ML-r2SCAN+rVV10 and r2SCAN predicts that monoclinic SbInO3 in No. 14 has a frequency of the highest polar LO mode of 716 cm^-1.
ML-r²SCAN gives cubic HgBe3Se4 in No. 215 a frequency of the highest polar LO mode of 537 cm^-1.
ML-r²SCAN predicts that tetragonal RbBiF4 in No. 88 has a frequency of the highest polar LO mode of 412 cm^-1.
ML-r²SCAN predicts that rhombohedral B2O3 in No. 167 has a frequency of the highest polar LO mode of 1664 cm^-1.
ML-r2SCAN+U and HSE06 gives rhombohedral KNaTa2O6 in No. 160 a frequency of the highest polar LO mode of 873 cm^-1.
ML-r2SCAN+rVV10 and r2SCAN gives monoclinic C7H3F3O2 in No. 14 a frequency of the highest polar LO mode of 3160 cm^-1.
ML-r²SCAN predicts that monoclinic LaTa3O9 in No. 5 has a frequency of the highest polar LO mode of 918 cm^-1.
ML-r2SCAN and r2SCAN+rVV10 gives cubic Al7GaP8 in No. 216 a frequency of the highest polar LO mode of 490 cm^-1.
ML-r2SCAN and r2SCAN+rVV10 predicts that monoclinic Na15La10Sc5Te12Se18 in No. 12 has a frequency of the highest polar LO mode of 268 cm^-1.
ML-r²SCAN predicts that Sc2W3O12 in P-62m has a frequency of the highest polar LO mode of 1025 cm^-1.
ML-r²SCAN gives monoclinic SrBSbO5 in No. 15 a frequency of the highest polar LO mode of 1132 cm^-1.
ML-r²SCAN predicts that cubic ZnBe3Te4 in No. 215 has a frequency of the highest polar LO mode of 486 cm^-1.
ML-r2SCAN and r2SCAN+rVV10 predicts that monoclinic Ca9AlIn2P9 in No. 7 has a frequency of the highest polar LO mode of 411 cm^-1.
ML-r²SCAN predicts that tetragonal HfSb(VO4)3 in No. 81 has a frequency of the highest polar LO mode of 1042 cm^-1.
ML-r2SCAN and r2SCAN+rVV10 gives monoclinic Ag3SbSe2Te2 in No. 5 a frequency of the highest polar LO mode of 222 cm^-1.
ML-r²SCAN predicts that tetragonal NdTaO4 in No. 82 has a frequency of the highest polar LO mode of 849 cm^-1.